# Surrogate-model predictions for materials that may not exist (not calculations)

La₂NiAu₃ (space group Pmm2, no. 25) by ML-r²SCAN → absorption cross section per unit volume of a small sphere in water from 400 to 700 nm 22.0 μm²/μm³
Rh₄Nb₃Al (space group P4/mmm, no. 123) by ML-r²SCAN → absorption cross section per unit volume of a small sphere in water from 400 to 700 nm 10.9 μm²/μm³
ScCuNi₇IrPd (space group P1̄, no. 2) by ML-r²SCAN → absorption cross section per unit volume of a small sphere in water from 400 to 700 nm 14.1 μm²/μm³
MgZnSn (space group P6₃mc, no. 186) by ML-r²SCAN → absorption cross section per unit volume of a small sphere in water from 400 to 700 nm 6.62 μm²/μm³